Machine-learning estimates, not calculations

{"compound": "cubic Sc2O3", "system": "complex of an I atom occupying an O lattice site and a W atom occupying a Sc lattice site", "method": "ML-estimated hybrid DFT (HSE06)", "remark": "shallow levels aren't counted", "trap level E_t − E_v (6+/4+) [eV]": 0.02}
{"compound": "GaP", "space_group": "F-43m", "system": "diffusion of interstitial Br, zinc-blende, singly negative", "method": "surrogate DFT (r2SCAN)", "migration barrier [eV]": 0.92}
{"compound": "α-quartz SiO2", "space_group": "P3221", "system": "Ga on O's site next to Sb on Si's site", "method": "estimated hybrid DFT (HSE06)", "association energy for Ga_O⁰ + Sb_Si¹⁺ ⇌ (Ga_O-Sb_Si)¹⁺ (energy released on pairing) [eV]": 2.17}
{"compound": "diamond cubic Si", "system": "complex of Sb at a substitutional site and an interstitial K atom", "method": "estimated hybrid DFT (HSE06)", "association energy for neutral defects (energy released on pairing) [eV]": -0.12}